Q: What does ML-r2SCAN give for Sr3Si6O12N2(2-1-13) surface (space group R-3, #148)?
A: The ionization potential is 6.10 eV.

Task: estimate the ML-r2SCAN+rVV10 result for CsLiGa2Te2S2(211) surface (space group P-1, #2).
Answer: ionization potential 5.15 eV